| crystal | symmetry | functional | result |
|---|---|---|---|
| Be8Sn7As16 | R-3m | ML-DFT (r2SCAN) | ion-clamped dielectric constant (r²SCAN) 13.0 |
| FeCr2S4 | C2/m | ML-DFT (r2SCAN) | ion-clamped dielectric constant (r²SCAN) 10.9 |
| GeV2MoO10 | P-1 | ML-PBEsol+U | ε_inf 5.00 |
| Tl3HgCl5 | I4/mcm | ML-hybrid DFT (HSE06) | ε_inf 4.27 |
| AlHfTaO6 | Pbcn | ML-DFT (r2SCAN) | ion-clamped dielectric constant (r²SCAN) 4.49 |
| MgSb2 | P43212 | ML-DFT (r2SCAN) | ion-clamped dielectric constant (r²SCAN) 10.1 |
| LaMn3AlN4 | P-1 | ML-DFT (r2SCAN) | ε_inf 10.1 |
| LaTiVO6 | Cm | ML-r2SCAN+U and HSE06 | ε_inf 4.39 |
| LaGaO3 | Pnma | ML-DFT (r2SCAN) | ε_inf 4.58 |
| AgBSe2 | P-1 | ML-hybrid DFT (HSE06) | ε_inf 5.45 |
| Ba2SiO2S2 | P21 | ML-DFT (r2SCAN) | ion-clamped dielectric constant (r²SCAN) 3.75 |
| ScO2 | Immm | ML-hybrid DFT (HSE06) | ε_inf 3.79 |